Estimates for ideal, clean interfaces

[surrogate r²SCAN+rVV10] orthorhombic FeAl6 (001) on an α-V3S (101) substrate: work of separation W_sep = 3.14 J m⁻²
[surrogate r²SCAN+rVV10] Pnma Pd3B(001) on C2/m Hf2Te(001): work of separation W_sep = 2.03 J m⁻²
[surrogate r²SCAN+rVV10] Cu3Au-type HfIr3 (100) on a face-centered cubic palladium (110) substrate: work of separation W_sep = 4.8 J m⁻²
[surrogate r²SCAN+rVV10] hexagonal SrAgP (0001) on a cubic gallium antimonide (111)A substrate: work of separation W_sep = 1.48 J m⁻²
[surrogate r²SCAN+rVV10] orthorhombic copper germanide (100) on a hexagonal magnesium (10-10) substrate: work of separation W_sep = 1.86 J m⁻²
[surrogate r²SCAN+rVV10] cubic iron rhodium (100) on an orthorhombic bismuth indate (110) substrate (remark: this method failed a lab check: work of separation): work of separation W_sep = 2.28 J m⁻²
[surrogate r²SCAN+rVV10] orthorhombic magnesium silicon nitride (120) on a hexagonal gallium nitride (10-10) substrate: work of separation W_sep = 4.01 J m⁻²
[surrogate r²SCAN+rVV10] monoclinic titanium monoxide (001) on an orthorhombic FeAl6 (001) substrate: work of separation W_sep = 2.14 J m⁻²
[surrogate r²SCAN+rVV10] hexagonal LaCu2 (10-11) on a cubic SrTl (110) substrate: work of separation W_sep = 1.49 J m⁻²
[surrogate r²SCAN+rVV10] Pu2C3-type yttrium sesquicarbide (100) on a cubic cadmium sulfide (100) substrate (remark: this method failed a lab check: work of separation): work of separation W_sep = 2.21 J m⁻²
[surrogate r²SCAN+rVV10] tetragonal trinickel phosphide (110) on a body-centered cubic tantalum (110) substrate: work of separation W_sep = 4.23 J m⁻²
[surrogate r²SCAN+rVV10] orthorhombic cobalt monoboride (210) on an orthorhombic Ru2Si (001) substrate: work of separation W_sep = 3.94 J m⁻²
[surrogate r²SCAN+rVV10] orthorhombic Pd2B (101) on a tetragonal tribarium silicate (110) substrate (remark: this method failed a lab check: work of separation): work of separation W_sep = 1.29 J m⁻²
[surrogate r²SCAN+rVV10] hexagonal titanium (10-11) on an orthorhombic Nb3B4 (001) substrate: work of separation W_sep = 4.78 J m⁻²
[surrogate r²SCAN+rVV10] Fd-3m MgCu2(110) on Fm-3m Rh(111): work of separation W_sep = 3.74 J m⁻²
[surrogate r²SCAN+rVV10] face-centered cubic aluminum (110) on a cubic HfRu (110) substrate: work of separation W_sep = 3.24 J m⁻²